ML-r²SCAN+rVV10 predicts that Sm2Sr5Te4Se4 [I-42d, no. 122] (at a temperature of 300 K) has an isotopically pure lattice thermal conductivity of 1.72 W/(m K). ML-r2SCAN meta-GGA gives Pt6Pd3NiCd2Ca2 [P4/mmm, no. 123] a shear modulus of 50 GPa. ML-r2SCAN meta-GGA predicts that a (21-30) slab of ZrHf2Se13S7 [P6_3/m, no. 176] has an ionization potential of 5.55 eV. ML-r2SCAN meta-GGA gives BaRh on amorphous ZrO2 (remark: a learned potential made the glass) a unrelaxed work of separation of 2.28 J/m². ML-r2SCAN meta-GGA gives Ti3Zr2GeO12 [Cmm2, no. 35] a bulk modulus of 221 GPa. ML-r2SCAN meta-GGA predicts that AlAuO3 [Cmmm, no. 65] has a hole mass of 1.37 m_e. ML-r²SCAN+U predicts that GaMnBa2O5 [Ima2, no. 46] has a hole mass of 3.4 m_e. ML-r²SCAN+U, with HSE06's ε∞ gives V2Nb2P2O9 [P4/nmm, no. 129] a static dielectric constant of 10.3.